Machine-learning estimates, not calculations

surrogate HSE06 gives the Ni_Hf-N_i complex in HfO2 (space group Pca21) (remark: shallow levels aren't counted) a ε(-1/-3) referenced to the valence band edge of 3.21 eV.